Predictions of a model fitted to DFT for materials that may not exist (not simulated directly)

amorphous tin gallium aluminum indium oxide (Sn0.35Ga0.28Al0.19In0.18O1.675) | ML-r2SCAN+rVV10 (remark: a learned potential made the glass) | density: 5.80 g/cm^3
amorphous Mo69Si27Ba4 oxide | ML-r2SCAN+rVV10 (remark: a learned potential made the glass) | density: 4.07 g/cm^3